Machine-learning estimates, not calculations

## InGaZnO4 (P2/m), Be on Ga's site next to W on Ga's site, an ordered alloy
ML-estimated HSE06 results
binding energy (positive if they attract) (between neutral defects): 2.71 eV